crystal & symmetry & functional & optical reflectivity R at 450 nm [%] \\
\hline
Sr$_{2}$ZrPd$_{4}$Ga$_{3}$ & P$\bar{4}$m2, No. 115 & ML-r2SCAN & 48.8 \\
Hf4CS5 & C2/m & ML-r2SCAN & 35.9 \\
Te$_{2}$Zn$_{3}$IrGa$_{4}$ & P$\bar{4}$m2, No. 115 & ML-r2SCAN & 50.7 \\
Pd$_{4}$In$_{2}$Ga$_{5}$ & Immm, No. 71 & ML-r2SCAN & 61.8 \\
Bi$_{8}$Tl$_{3}$OS$_{4}$ & P4/mmm, No. 123 & ML-r2SCAN & 54.7 \\
V$_{3}$ScRu$_{2}$ & P4/mmm, No. 123 & ML-r2SCAN & 59.1 \\
Th$_{2}$Zn & P$\bar{6}$m2, No. 187 & ML-r2SCAN & 75.2 \\
MgCo$_{6}$Ge$_{6}$ & P6/mmm, No. 191 & ML-r2SCAN & 41.4 \\
LaNiRh & Cmcm, No. 63 & ML-r2SCAN & 54.5 \\
LaPt$_{2}$In$_{5}$ & Immm, No. 71 & ML-r2SCAN & 57.5 \\
IrAg$_{2}$Ga$_{8}$ & C2/m, No. 12 & ML-r2SCAN & 64.7 \\
Ca2Ta2SnSbPt4 & P3m1 & ML-r2SCAN & 46.8 \\
HfS & P-6m2 & ML-r2SCAN & 45.2 \\
MnPd$_{2}$ScN & P4/mmm, No. 123 & ML-r2SCAN & 43.7 \\
Na$_{2}$NiZn$_{3}$ & Fmmm, No. 69 & ML-r2SCAN & 62.4 \\
Mn$_{3}$Ir & P6$_{3}$/mmc, No. 194 & ML-r2SCAN & 54.1 \\
CaPt$_{2}$ZnSi$_{2}$ & P$\bar{3}$m1, No. 164 & ML-r2SCAN & 45.8 \\
InPtZn$_{2}$ & Cmcm, No. 63 & ML-r2SCAN & 60.1 \\
Ti20Mo2N17 & R3m & ML-r2SCAN & 53.4 \\
WB$_{3}$ & P6$_{3}$/mmc, No. 194 & ML-r2SCAN & 44.4 \\
Pb7Bi3Te8 & P-3m1 & ML-r2SCAN & 71.3 \\
GaPdCd & Pnma, No. 62 & ML-r2SCAN & 57.2 \\
TiRuSi & P$\bar{6}$2m, No. 189 & ML-r2SCAN & 56.2 \\
MgY2Zn3 & P4/mmm & ML-r2SCAN & 54.3 \\